A fitted model's guesses for real and hypothetical materials:

crystal	space group	method	predicted band-gap energy [eV]
Cu2HgO4	I41/amd	ML-HSE06	1.97
ZnV14Sr7O43	Pca2_1, No. 29	ML-r²SCAN	2.99